Estimates for ideal, clean interfaces

Compound & Method & Remark & Result \\
\hline
R$\bar{3}$m NiCl$_{2}$(0001)/I$\bar{4}$2d CuBSe$_{2}$(110) & ML-estimated r²SCAN+rVV10 & - & separation work 0.24 J/m^2 \\
Cd(0001) on K-terminated KMgF$_{3}$(001) & ML-estimated r²SCAN+rVV10 & this method failed a lab check: a work of adhesion's change between two substrates & ideal work of separation (W$_{sep}$) 0.25 J/m^2 \\
P63/mmc Sr(0001) on Ama2 Sr2GeSe4(100) & ML-estimated r²SCAN+rVV10 & this method failed a lab check: work of separation & separation work 1.62 J/m^2 \\
P63/mcm Ta5N6(0001) on P6/mmm ThNi2(0001) & ML-estimated r²SCAN+rVV10 & - & separation work 2.78 J/m^2 \\
P4/mmm TiAl(101)/P6$_{3}$/mmc Tc(10$\bar{1}$1) & ML-estimated r²SCAN+rVV10 & - & separation work 5.27 J/m^2 \\
NiAl(110) on Pd-ended PdCoO2(0001) (delafossite structure) & ML-estimated r²SCAN+rVV10 & this method has passed no lab check, and failed one on pairs that react & ideal work of separation (W$_{sep}$) 4.85 J/m^2 \\
P6$_{3}$/mmc Lu(0001)/I$\bar{4}$2d MgSiAs$_{2}$(100) & ML-estimated r²SCAN+rVV10 & this method failed a lab check: work of separation & separation work 2.64 J/m^2 \\
Pm$\bar{3}$m ZrIr$_{3}$(110)/Pnnm FeSe$_{2}$(101) & ML-estimated r²SCAN+rVV10 & this method failed a lab check: work of separation & separation work 2.65 J/m^2 \\
P$\bar{3}$1c Ti$_{6}$O(10$\bar{1}$0)/P6$_{3}$/m Nb$_{3}$S$_{4}$(10$\bar{1}$0) & ML-estimated r²SCAN+rVV10 & - & separation work 3.03 J/m^2 \\
Pbam Ru$_{5}$Si$_{3}$(100)/Pm$\bar{3}$m ScAl$_{3}$(111) & ML-estimated r²SCAN+rVV10 & - & separation work 4 J/m^2 \\
I4/mmm In(110)/P3$_{2}$21 SiO$_{2}$(01$\bar{1}$1) & ML-estimated r²SCAN+rVV10 & this method failed a lab check: work of separation & separation work 0.95 J/m^2 \\
Ce(001) on NiGe(111) & ML-estimated r²SCAN+rVV10 & this method has passed no lab check, and failed one on pairs that react & ideal work of separation (W$_{sep}$) 2.95 J/m^2 \\
Pnma SrRuO$_{3}$(100)/Pnma LaInO$_{3}$(100) & ML-estimated r²SCAN+rVV10 & this method failed a lab check: work of separation & separation work 3.02 J/m^2 \\
Fm$\bar{3}$m Rh(110)/I4/mmm In(110) & ML-estimated r²SCAN+rVV10 & - & separation work 3.55 J/m^2 \\
AgMg(110) on BeO(11$\bar{2}$0) & ML-estimated r²SCAN+rVV10 & this method failed a lab check: a work of adhesion's change between two substrates & ideal work of separation (W$_{sep}$) 0.53 J/m^2 \\
Fm-3m Al(111) on Pm-3m SrTiO3(110) & ML-estimated r²SCAN+rVV10 & this method failed a lab check: work of separation & separation work 1.13 J/m^2 \\
P6$_{3}$/mmc Zr(0001)/P6$_{3}$/mmc Tc(10$\bar{1}$0) & ML-estimated r²SCAN+rVV10 & - & separation work 4.86 J/m^2 \\
Pnma MoO$_{3}$(100)/Pnma ThS$_{2}$(100) & ML-estimated r²SCAN+rVV10 & - & separation work 0.77 J/m^2 \\
P6$_{3}$/mmc Cr$_{2}$AlC(0001)/Fm$\bar{3}$m Pt(110) & ML-estimated r²SCAN+rVV10 & - & separation work 5.5 J/m^2 \\
Fm$\bar{3}$m Ag(110)/P$\bar{6}$m2 ZrTe(11$\bar{2}$0) & ML-estimated r²SCAN+rVV10 & - & separation work 1.35 J/m^2 \\
P63/mmc Hf(10-10) on I41/amd Sn(110) & ML-estimated r²SCAN+rVV10 & - & separation work 2.82 J/m^2 \\
Pm$\bar{3}$m HoTl(100)/P$\bar{3}$m1 Er$_{2}$O$_{2}$Se(01$\bar{1}$1) & ML-estimated r²SCAN+rVV10 & this method failed a lab check: work of separation & separation work 2 J/m^2 \\
Pmc2$_{1}$ AlInN$_{2}$(100) [wurtzite (11-20)]/Ibam SiS$_{2}$(110) & ML-estimated r²SCAN+rVV10 & - & separation work 0.3 J/m^2 \\
P4/mbm V$_{3}$B$_{2}$(110)/R$\bar{3}$c AlF$_{3}$(11$\bar{2}$0) & ML-estimated r²SCAN+rVV10 & this method failed a lab check: work of separation & separation work 1.25 J/m^2 \\